Output of a DFT surrogate for materials that may not exist.

We ran ML-r²SCAN on a film of NbO on AlGaSb2(110) and found that its specific interfacial energy is -0.4 J/m2.

We ran ML-r2SCAN+rVV10 on bilayer PtClSe (remark: this method failed a lab check) and found that its work of separation W_sep is 0.32 J/m2.

When Br1 Cl3 Pu1 (Cmcm) is calculated with ML-r2SCAN+rVV10, the hole mass is 2.9 mₑ.

We ran ML-r²SCAN on intermetallic Ti5NbZn2 (I4/mmm) (remark: without LO-TO splitting) and found that its maximum zone-center phonon frequency (no LO-TO splitting) is 293 1/cm.